Properties predicted by machine learning for known or invented materials:

La(111)/TeO2(101) (paratellurite type) / ML-r²SCAN+rVV10 (remark: this method failed a lab check) / work of interfacial separation per unit area 4.50 J m-2
Na(110) on Ta2O5(111) (B-type pentoxide structure) / ML-r²SCAN+rVV10 (remark: this method failed a lab check) / work of interfacial separation per unit area 0.99 J m-2
Pd(001)/Ti2N(101) (anti-rutile type) / ML-r²SCAN+rVV10 (remark: this method failed a lab check) / work of interfacial separation per unit area 4.18 J m-2
Bi(0001) on KCl(110) (rock salt structure) / ML-r²SCAN+rVV10 (remark: this method failed a lab check) / work of interfacial separation per unit area 0.19 J m-2
CoAl(110)/MgO(110) (rock salt type) / ML-r²SCAN+rVV10 (remark: this method failed a lab check) / work of interfacial separation per unit area 2.05 J m-2
Tl(0001) on Sn-ended CaSnO3(010) (orthorhombic perovskite structure) / ML-r²SCAN+rVV10 (remark: this method failed a lab check) / work of interfacial separation per unit area 0.93 J m-2
Cd(0001) on LaAlO3(11−20) (rhombohedral perovskite structure) / ML-r²SCAN+rVV10 (remark: this method failed a lab check) / work of interfacial separation per unit area 0.63 J m-2
Zn(0001)/CdF2(111) (fluorite type) / ML-r²SCAN+rVV10 (remark: this method failed a lab check) / work of interfacial separation per unit area 0.52 J m-2
La(001)/NbSi2(11−21) (C40 type) / ML-r²SCAN+rVV10 (remark: this method failed a lab check) / work of interfacial separation per unit area 2.71 J m-2
Fe(110) on Sc2Si2O7(110) (thortveitite structure) / ML-r²SCAN+rVV10 (remark: this method failed a lab check) / work of interfacial separation per unit area 1.24 J m-2
Fe(110)/TiSi-terminated Ti5Si3(10−11) (Mn5Si3 type) / ML-r²SCAN+rVV10 (remark: this method failed a lab check) / work of interfacial separation per unit area 3.86 J m-2
Ag(111)/B-terminated W2B(001) (CuAl2 type) / ML-r²SCAN+rVV10 (remark: this method failed a lab check) / work of interfacial separation per unit area 2.38 J m-2
Co(0001) on HfO2(100) (polar orthorhombic hafnia structure) / ML-r²SCAN+rVV10 (remark: this method failed a lab check) / work of interfacial separation per unit area 1.45 J m-2
Ni(001) on BaO(110) (rock salt structure) / ML-r²SCAN+rVV10 (remark: this method failed a lab check) / work of interfacial separation per unit area 1.55 J m-2
Pd(111)/C(111) (diamond structure) / ML-r²SCAN+rVV10 (remark: this method failed a lab check) / work of interfacial separation per unit area 2.15 J m-2
Sn(100)/Pt2Si(101) (ThH2 type) / ML-r²SCAN+rVV10 (remark: this method failed a lab check) / work of interfacial separation per unit area 1.93 J m-2
Ag(001)/CaWO4(001) (scheelite type) / ML-r²SCAN+rVV10 (remark: this method failed a lab check) / work of interfacial separation per unit area 0.47 J m-2
Au(001)/Y2Si2O7(110) (thortveitite type) / ML-r²SCAN+rVV10 (remark: this method failed a lab check) / work of interfacial separation per unit area 0.77 J m-2
TiAl(101)/MgB2(10−11) (aluminium diboride type) / ML-r²SCAN+rVV10 (remark: this method failed a lab check) / work of interfacial separation per unit area 3.01 J m-2
Na(110)/Al2O3(11−20) (corundum structure) / ML-r²SCAN+rVV10 (remark: this method failed a lab check) / work of interfacial separation per unit area 0.78 J m-2
La(111)/PtSi(210) (MnP type) / ML-r²SCAN+rVV10 (remark: this method failed a lab check) / work of interfacial separation per unit area 3.19 J m-2
CuAu(101)/HfSi(210) (FeB type) / ML-r²SCAN+rVV10 (remark: this method failed a lab check) / work of interfacial separation per unit area 2.72 J m-2
TiN(001)/TaB(101) (CrB type) / ML-r²SCAN+rVV10 (remark: this method failed a lab check) / work of interfacial separation per unit area 2.51 J m-2
NiAl(110)/Si2N2O(110) (sinoite type) / ML-r²SCAN+rVV10 (remark: this method failed a lab check) / work of interfacial separation per unit area 1.73 J m-2